At the ML-r²SCAN level, Ta<sub>4</sub>NbB<sub>4</sub>W<sub>6</sub> [Pmm2] shows a bandwidth of hyperbolic dispersion of 0.000 eV. According to ML-r²SCAN, Ti4Ni4Si7 [I4/mmm] has a bandwidth of hyperbolic dispersion of 0.000 eV. At the ML-r²SCAN level, Mn5Al7Ga14Fe3Sn7 [I4/mmm] shows a bandwidth of hyperbolic dispersion of 0.000 eV. At the ML-r²SCAN level, Y<sub>2</sub>Sc<sub>7</sub>Bi<sub>3</sub>PC<sub>4</sub> [P4mm] shows a bandwidth of hyperbolic dispersion of 0.030 eV. According to ML-r²SCAN, BaCa<sub>2</sub>Zn<sub>3</sub> [P4/mmm] has a bandwidth of hyperbolic dispersion of 0.000 eV. According to ML-r²SCAN, Mg9Cu6Hg3Au22 [C2/m] has a bandwidth of hyperbolic dispersion of 0.000 eV. According to ML-r²SCAN, Sr<sub>2</sub>PdZn<sub>2</sub> [C2/c] has a bandwidth of hyperbolic dispersion of 0.000 eV. According to ML-r²SCAN, PdCo<sub>12</sub>Au<sub>3</sub> [P4/mmm] has a bandwidth of hyperbolic dispersion of 0.000 eV.